Output of a DFT surrogate for known or invented materials (not simulated directly).

| formula | symmetry | functional | index of refraction n for 589 nm light |
|---|---|---|---|
| Ba<sub>2</sub>MgP<sub>2</sub> | No. 36 | ML-r2SCAN shifted to the HSE06 gap | 3.3 |